Estimated by a model fitted to DFT

MgO, diffusion of interstitial scandium, q=+3
functional: estimated hybrid DFT (HSE06)
migration barrier: 2.27 eV

polar orthorhombic HfO<sub>2</sub>, diffusion of interstitial palladium, q=+3
functional: ML-estimated DFT (r2SCAN)
migration barrier: 2.4 eV

zircon-type HfSiO<sub>4</sub>, diffusion of interstitial arsenic, q=0
functional: surrogate hybrid DFT (HSE06)
migration barrier: 0.54 eV

GaP, diffusion of interstitial beryllium, q=0
functional: ML-predicted DFT (r2SCAN)
migration barrier: 0.83 eV

3C-SiC, scandium–vacancy pair moving on the silicon sublattice, q=+3
functional: ML-predicted hybrid DFT (HSE06)
migration barrier: 5.4 eV

C (Fd-3m), Zr migration by the interstitial mechanism, diamond-cubic, charge +2
functional: ML-DFT (r2SCAN)
migration barrier: 2.65 eV

zinc blende ZnS, diffusion of interstitial fluorine, q=-1
functional: surrogate DFT (r2SCAN)
migration barrier: 1.24 eV

GaAs, diffusion of interstitial hafnium, q=+4
functional: surrogate DFT (r2SCAN)
migration barrier: 1.84 eV

hexagonal La<sub>2</sub>O<sub>3</sub>, iodine–vacancy pair moving on the oxygen sublattice, q=+1
functional: ML-DFT (r2SCAN)
migration barrier: 2.8 eV

AlAs, carbon–vacancy pair moving on the arsenic sublattice, q=+2
functional: ML-DFT (r2SCAN)
migration barrier: 2.37 eV

ZnTe, strontium–vacancy pair moving on the zinc sublattice, q=-2
functional: estimated DFT (r2SCAN)
migration barrier: 1.76 eV

Ge, diffusion of interstitial lutetium, q=+1
functional: ML-estimated DFT (r2SCAN)
migration barrier: 1.6 eV

zircon-type ZrSiO<sub>4</sub>, diffusion of interstitial zinc, q=+2
functional: estimated DFT (r2SCAN)
migration barrier: 0.06 eV

AlN, diffusion of interstitial chromium, q=+1
functional: surrogate DFT (r2SCAN)
migration barrier: 1.81 eV

YF3 (Pnma), S migration by the vacancy mechanism, orthorhombic, on F's site, paired with a vacancy of F, charge 0
functional: surrogate hybrid DFT (HSE06)
migration barrier: 1.03 eV

orthorhombic Si<sub>2</sub>N<sub>2</sub>O, diffusion of interstitial iodine, q=+1
functional: surrogate DFT (r2SCAN)
migration barrier: 0.76 eV